Estimated by a model fitted to DFT

crystal & method & remark & work of separation [J/m²] \\
\hline
Cu (001) on a β-silicon nitride-type Si$_3$N$_4$ (10$\bar{1}$0) substrate & ML-estimated r²SCAN+rVV10 & this method failed its lab check & 2 \\
La (001) on an IrO$_2$ (101) substrate & ML-estimated r²SCAN+rVV10 & this method has passed no lab check, and failed one on pairs that react & 5 \\
WC (10$\bar{1}$1) [P$\bar{6}$m2] grown on YMg (100) [Pm$\bar{3}$m] & ML-estimated r²SCAN+rVV10 & - & 3.7 \\
YPt$_2$ (110) [Fd$\bar{3}$m] grown on Xe (110) [Fm$\bar{3}$m] & ML-estimated r²SCAN+rVV10 & this method failed a lab check: work of separation & 0.3 \\